These calculated values have been blurred a little, so none is exact.

The short answer is that the approximate hybrid DFT (HSE06) metastable trap depth Ec − Et (-/2-) for a carbon dopant on a silicon site complexed with a germanium dopant on a silicon site (CSi–GeSi) in α-quartz SiO2 (remark: the host may rearrange around C_Si–Ge_Si(-2)) is 1.3 eV.
If you need the metastable trap depth Ec − Et (+/0) for a fluorine dopant on a nitrogen site (FN) in wurtzite GaN (P63mc), approximate hybrid DFT (HSE06) gives 0.37 eV.
As for a germanium dopant on a lanthanum site complexed with a hafnium dopant on a lanthanum site (GeLa–HfLa) in hexagonal La2O3 (remark: the host may rearrange around Ge_La–Hf_La(0)), the metastable trap depth Ec − Et (+/0) with approximate hybrid DFT (HSE06) comes out at 2.7 eV.
Approximate hybrid DFT (HSE06) puts the metastable trap depth Ec − Et (4+/3+) for a sulfur dopant on an oxygen site complexed with a tantalum dopant on a hafnium site (SO–TaHf) in monoclinic HfO2 (P21/c) (remark: a level of S_O–Ta_Hf may be missing) at about 4.61 eV.
We consider a fluorine dopant on an oxygen site complexed with a nitrogen dopant on an oxygen site (FO–NO) in cubic Y2O3 (Ia-3), for which the approximate hybrid DFT (HSE06) metastable trap depth Ec − Et (0/-) is about 0.46 eV.
For a system consisting of Si on Hf's site next to Ta on Hf's site in HfZrO4 (Pc, an ordered alloy), the approximate hybrid DFT (HSE06) metastable trap depth Ec − Et (+/0) is 0.9 eV.
Here the metastable trap depth Ec − Et (4+/3+) for a sulfur dopant on an oxygen site complexed with a lithium interstitial (S_O–Li_i) in monoclinic Ga2O3 is given by approximate hybrid DFT (HSE06) as about 3.55 eV.
For the metastable trap depth Ec − Et (+/0) for a nitrogen dopant on an oxygen site complexed with a nitrogen dopant on an oxygen site (NO–NO) in monoclinic Ga2O3, the approximate hybrid DFT (HSE06) value is about 2.47 eV.
Density functional theory with approximate hybrid DFT (HSE06) puts the metastable trap depth Ec − Et (4+/3+) for a carbon dopant on an oxygen site complexed with a hydrogen interstitial (C_O–H_i) in cubic In2O3 (remark: the host may rearrange around C_O–H_i(+3)) at about 1.69 eV.
Our approximate hybrid DFT (HSE06) estimate of the metastable trap depth Ec − Et (4+/3+) for an aluminum dopant on a zirconium site complexed with a carbon dopant on an oxygen site (AlZr–CO) in HfZrO4 (Pc, an ordered alloy) is 3.51 eV.
The approximate hybrid DFT (HSE06) number for the metastable trap depth Ec − Et (+/0) of a chlorine dopant on a selenium site complexed with a hydrogen interstitial (Cl_Se–H_i) in zinc blende ZnSe is about 2.05 eV.
The approximate hybrid DFT (HSE06) result for the metastable trap depth Ec − Et (-/2-) of a fluorine dopant on an oxygen site complexed with a nitrogen dopant on an oxygen site (FO–NO) in zircon-type HfSiO4 (remark: the host may rearrange around F_O–N_O(-2)) is about 1.82 eV.
With approximate hybrid DFT (HSE06), the metastable trap depth Ec − Et (+/0) for a hafnium vacancy complexed with a hydrogen interstitial (V_Hf–H_i) in zircon-type HfSiO4 (remark: the host may rearrange around v_Hf–H_i(+1)) is about 5.66 eV.
With exchange and correlation described by approximate hybrid DFT (HSE06), the metastable trap depth Ec − Et (-/2-) for a fluorine dopant on an oxygen site complexed with a silicon-on-hafnium antisite (FO–SiHf) in zircon-type HfSiO4 is about 0.4 eV.
Within the approximate hybrid DFT (HSE06) approximation, the metastable trap depth Ec − Et (+/0) for a germanium dopant on an aluminum site (GeAl) in corundum (Al2O3) takes the value about 2.30 eV.
As for a fluorine dopant on an oxygen site complexed with a silicon dopant on a scandium site (FO–SiSc) in cubic Sc2O3 (Ia-3), the metastable trap depth Ec − Et (2+/+) with approximate hybrid DFT (HSE06) comes out at about 0.60 eV.
